Estimates for ideal, clean interfaces

crystal, method, remark, W_sep [J/m²]
LaNi2(110) [Fd-3m]/InAs(110) [F-43m], ML-r²SCAN+rVV10, this method failed a lab check: work of separation, 2.15
Fm-3m TbTe(100) on Fd-3m ZnGa2O4(100), ML-r²SCAN+rVV10, this method failed a lab check: work of separation, 2.24